{"compound": "NaTlCaCl4", "space_group": "Imma", "method": "ML-HSE06+D3", "estimated E_gap [eV]": 5.11}
{"compound": "ThCrNSe2", "space_group": "P4/nmm, #129", "method": "ML-HSE06 hybrid DFT", "estimated E_gap [eV]": 0.00}
{"compound": "K2RaMo2O8", "space_group": "R3m", "method": "ML-HSE06 hybrid DFT", "estimated E_gap [eV]": 6.05}
{"compound": "ScRhBi2S5", "space_group": "Cmc2_1, #36", "method": "ML-HSE06 hybrid DFT", "estimated E_gap [eV]": 0.98}